Machine-learning estimates, not calculations

ML-predicted r²SCAN+rVV10 gives the Ag(100) (Fm-3m)/Yb(111) (Fm-3m) interface a work of separation of 2.1 J/m².